Estimates, from a fitted model

# ML-estimated shear modulus [GPa]; ML-estimated Debye temperature θ_D [K]; ML-estimated formation enthalpy per atom [eV/atom]; ML-estimated atomic volume [Å³]
CrInNi (Pnma) 51 310 -0.07 15.1
Fe2Ge2O7 55 502 -1.8 11.7
Ho0.8Er0.2VO4 53 419 -3.2 13.3
BaAgSn 21 185 -0.51 31
Li2P 32 542 -0.72 15.0
N7H12Si 10 401 -0.34 8.4
Pr0.95Eu0.05O0.96 65 348 -3.1 16.8
BMoGe 150 575 -0.32 12.1